Surrogate-model predictions

| formula | method | remark | separation work [J/m²] |
|---|---|---|---|
| Hf(0001) [P63/mmc]/BaTiO3(100) [P4mm] | estimated r²SCAN+rVV10 | this method failed a lab check: work of separation | 3.1 |
| LaMg2(111) [Fd-3m]/La2O2S(0001) [P-3m1] | estimated r²SCAN+rVV10 | this method failed a lab check: work of separation | 0.9 |
| ZrRh3(100) [Pm-3m]/MgF2(110) [P42/mnm] | estimated r²SCAN+rVV10 | this method failed a lab check: work of separation | 0.9 |
| RuO2(101) [P42/mnm]/ThIr5(0001) [P6/mmm] | estimated r²SCAN+rVV10 | - | 3.5 |
| SnS(100) [Pnma]/CdS(110) [F-43m] | estimated r²SCAN+rVV10 | - | 0.3 |
| Fm-3m Al(110) on Pmn21 Te2SO7(110) | estimated r²SCAN+rVV10 | this method failed a lab check: work of separation | 1.8 |
| PtAs2(100) [Pa-3]/VFeSb(100) [F-43m] | estimated r²SCAN+rVV10 | - | 2.9 |
| OsSi(100) [P213]/MnF2(100) [P42/mnm] | estimated r²SCAN+rVV10 | - | 1.2 |
| Pm-3m Ti3InN(111) on P-3m1 HfSe2(0001) | estimated r²SCAN+rVV10 | this method failed a lab check: work of separation | 1.2 |
| RbO(011) [Immm]/Al6Ge5(10-11) [R-3c] | estimated r²SCAN+rVV10 | - | 0.7 |
| IrO2(100) [P42/mnm]/HfGeO4(112) [I41/a] | estimated r²SCAN+rVV10 | this method failed a lab check: work of separation | 2.3 |
| P6/mmm BaAg5(11-21) on Pm-3m LaZn(110) | estimated r²SCAN+rVV10 | - | 1.7 |
| RbNdSe2(10-14) [R-3m]/AgGaS2(110) [I-42d] | estimated r²SCAN+rVV10 | - | 0.5 |
| MnPt(001) [P4/mmm]/MgH2(100) [P42/mnm] | estimated r²SCAN+rVV10 | this method failed a lab check: work of separation | 1.6 |
| Er(0001) [P63/mmc]/Ni3Ge(110) [Pm-3m] | estimated r²SCAN+rVV10 | - | 4.3 |
| Ge(111) [Fd-3m]/SrY2O4(100) [Pnma] | estimated r²SCAN+rVV10 | - | 0.9 |
| Sb2Te(0001) [P-3m1]/NaN3(01-12) [R-3m] | estimated r²SCAN+rVV10 | this method failed a lab check: work of separation | 0.2 |
| Fm-3m LaSb(100) on Pbam Pb3O4(100) | estimated r²SCAN+rVV10 | this method failed a lab check: work of separation | 1.5 |
| Fd-3m TiW(100) [bcc (100)] on I4/mmm NbPd3(101) | estimated r²SCAN+rVV10 | - | 4.6 |
| Ra(100) [Im-3m]/Ca2Ta2O7(100) [Fd-3m] | estimated r²SCAN+rVV10 | this method failed a lab check: work of separation | 1.1 |
| Fm-3m LaMg3(111) on I4/mmm NbGa3(001) | estimated r²SCAN+rVV10 | - | 2.2 |
| Ta2N(11-2-1) [P-31m]/Pt2Te3(0001) [R-3m] | estimated r²SCAN+rVV10 | - | 1.6 |
| Ni3Si(111) [Pm-3m]/NiTiO3(0001) [R-3] | estimated r²SCAN+rVV10 | this method failed a lab check: work of separation | 1.3 |
| CoSn2(101) [I4/mcm]/LaNbO4(110) [C2/c] | estimated r²SCAN+rVV10 | this method failed a lab check: work of separation | 0.6 |